These calculated values have been blurred a little, so none is exact

## polar orthorhombic HfO2, fluorine substituting for oxygen paired with an oxygen vacancy
approximate HSE06 results
+1/0 level, VBM-referenced: 5.05 eV